Rough figures, taken from calculations and perturbed at random.

At the approximate HSE06 with spin–orbit coupling level, the conduction band step from CdTe to Hg₀.₅₆₂₅Zn₀.₄₃₇₅Te for the CdTe/HgₓZn₁₋ₓTe (x = 0.5625) heterojunction (substrate: CdTe(001)) is -0.84 eV.
At the approximate HSE06 level, the association energy (neutral defects, positive = bound) for a Ga-on-In substitution complexed with a N-on-O substitution in bixbyite indium oxide is about 0.2 eV.
When Ti on Al's site next to Zr on Al's site in α-Al2O3 (R-3c) is treated with approximate PBE0, the ε(-/2-) − Ev is 8.42 eV.
The short answer is that the approximate r2SCAN energy change on moving the impurity from the main interface site to a substitutional site in the third atomic layer of Si for GaP on Si(001) with Se incorporated on Si sites at the interface (1.69×10¹⁴ per cm²) is about 0.31 eV.
Note on a bilayer with SnSe₂ on top of HfSeS (remark: this method failed a lab check: barrier for holes): valence band step from SnSe₂ to HfSeS with approximate r2SCAN+rVV10 with HSE06 band edges is 0.30 eV.
As for crystalline HfMoC₂ in contact with a-Al₂O₃, with 4.5 O/nm² at the interface (remark: a learned potential made the glass), the rigid work of separation with approximate r2SCAN comes out at 2.37 J/m2.
For the association energy (neutral defects, positive = bound) of a La-on-Sr substitution complexed with a La-on-Sr substitution in tetragonal strontium titanate (I4/mcm, No. 140) (remark: sensitive to the host's soft mode; the perfect host can distort, which the reference lacks), approximate HSE06 yields about -0.12 eV.
Result for S substituting for Si in plane 1 (site 1, 4 Si neighbors) at the a-Ti₀.₅₀Si₀.₅₀/Si interface, sample 20, approximate HSE06 with spin–orbit coupling level, segregation energy with respect to a bulk site: -1.1 eV.
Going by approximate r2SCAN+rVV10 with HSE06 band edges, the n-type Schottky barrier height for Pm-3m NiAl(110) on I-42d AgAlTe2(110) (remark: this method failed a lab check: a barrier's change between two metals on one substrate) should be 0.9 eV.
With exchange and correlation described by approximate PBE0, the association energy (C_{Al}⁺ + C_{Al}⁺ → (C_{Al}–C_{Al})²⁺, positive = bound) for a C-on-Al substitution complexed with a C-on-Al substitution in alpha-alumina (R3̄c, No. 167) is 1.7 eV.
The approximate r2SCAN data give the migration energy barrier along the [0 0 1] direction for Pd migration by the interstitial mechanism in Si2N2O (Cmc21, orthorhombic, charge +1, unpaired electrons: 1) as about 0.50 eV.
The predicted impurity energy difference (In₀.₅Ga₀.₅P bulk minus GaAs bulk) for interstitial H at the In₀.₅Ga₀.₅P/GaAs(001) interface (1.56×10¹⁴ per cm²), using approximate HSE06, is -0.37 eV.
